Properties predicted by machine learning (not first-principles results)

[an ML model of the study of a defect (r²SCAN+rVV10, against HSE06's band edges)] tetragonal Hg1 I3 Li1 (I-4), Te_I center (remark: further charges may be stable): formation energy of the defect with the Fermi level at mid-gap, under growth conditions that favour it = 1.04 eV
[ML-r²SCAN+rVV10 with HSE06 band edges] trigonal Se2 Sn1 (P-3m1), F_Se center, in the growth that favours it most (remark: further charges may be stable): energy of defect formation with the Fermi level at the gap centre = 0.25 eV